Machine-learning estimates, not calculations

orthorhombic hafnium dioxide (HfO2) [Pca21, no. 29], C–Si defect pair (C_i–Si_Hf); surrogate HSE (remark: shallow levels aren't counted); (0/2-) charge transition level below the CBM: 2.17 eV
beta-gallia, vacancy–Nb defect pair (v_Ga–Nb_Ga); surrogate HSE; E_bind (> 0 is attractive) for (Nb_Ga–v_Ga)^2- formed from Nb_Ga^+ + v_Ga^3-: 1.63 eV
4H-carborundum, Co–Sn defect pair (Co_i–Sn_C); surrogate HSE; E_bind (> 0 is attractive) for neutral pair from neutral constituents: 0.36 eV
monoclinic hafnium zirconate (HfZrO4) [Pc, no. 7], La–B defect pair (La_Zr–B_Zr), chemically ordered alloy; estimated HSE (remark: shallow levels aren't counted); (0/2-) charge transition level above the VBM: 1.46 eV
alpha-aluminium oxide [R-3c, no. 167], Co–Zn defect pair (Co_i–Zn_Al); estimated HSE (remark: shallow levels aren't counted); (+/0) charge transition level above the VBM: 3.85 eV
β-trisilicon tetranitride [P63/m, no. 176], K–Sn defect pair (K_i–Sn_Si); ML-estimated HSE (remark: shallow levels aren't counted); (-/3-) charge transition level above the VBM: 5.66 eV
wurtzite aluminium nitride [P63mc, no. 186], Li–C defect pair (Li_Al–C_Al); ML-HSE; E_bind (> 0 is attractive) for E_F at the CBM: -1.44 eV